According to ML-r2SCAN, Ga3Fe3As2O12 (R3) has a static relative permittivity of 14.8.
At the ML-r2SCAN level, BaCa2Zr2O7 (Imm2) shows a static relative permittivity of 34.5.
According to ML-r2SCAN, ordered BeTe0.6S0.4 (I-4m2) has a static relative permittivity of 7.9.
At the ML-r2SCAN and r2SCAN+rVV10 level, Ba4SnAs4 (P42/nmc) shows a static relative permittivity of 19.1.
At the ML-r2SCAN level, BiSc7Se12 (C2/m) shows a static relative permittivity of 29.3.
At the ML-r2SCAN level, LaSbGa2O6 (Pmc21) shows a static relative permittivity of 26.3.
According to ML-r2SCAN+U+rVV10 and HSE06, Bi2CoO3(SeO4) (Pbcm) has a static relative permittivity of 18.3.
According to ML-r2SCAN and r2SCAN+rVV10, K2Zr3Tl4Te9 (P21) has a static relative permittivity of 26.2.